* Ga₂AsP (001)–RhPb₂ interface: ML-r²SCAN with HSE06 band edges (remark: this method failed a lab check) electron barrier height 1.24 eV
* Si (110)–Hf₅Si₃ interface, with Zn segregated at the interface: ML-r²SCAN with HSE06 band edges (remark: this method failed a lab check) electron barrier height 0.40 eV
* diamond (111)–NiZn interface: ML-r²SCAN with HSE06 band edges (remark: this method failed a lab check) electron barrier height 4.27 eV
* α-Ga₂O₃ (0001)–WIr interface: ML-r²SCAN with HSE06 band edges (remark: this method failed a lab check) electron barrier height 0.98 eV